* ScRhSi3 in I4mm: ML-r2SCAN resistivity times mean free path 18.5 ×10⁻¹⁶ Ω m²
* monoclinic Au2Zr6Ni in C2/m, monoclinic: ML-r2SCAN resistivity times mean free path 17.5 ×10⁻¹⁶ Ω m²
* tetragonal Au3PdZr2Sb4 in P-4m2, tetragonal: ML-r2SCAN resistivity times mean free path 25.2 ×10⁻¹⁶ Ω m²
* Al3SbBi in C2/m: ML-r2SCAN+rVV10 resistivity times mean free path 22.1 ×10⁻¹⁶ Ω m²
* trigonal iron ditelluride in P-3m1, trigonal: ML-r2SCAN+rVV10 resistivity times mean free path 20.1 ×10⁻¹⁶ Ω m²
* tetragonal Pd3CoCa2Ge4 in P-4m2, tetragonal: ML-r2SCAN resistivity times mean free path 19.4 ×10⁻¹⁶ Ω m²
* Sr3Pd6Sn2 in Im-3m: ML-r2SCAN resistivity times mean free path 25.7 ×10⁻¹⁶ Ω m²
* Nb12AlSn3 in Pmmm: ML-r2SCAN resistivity times mean free path 12.8 ×10⁻¹⁶ Ω m²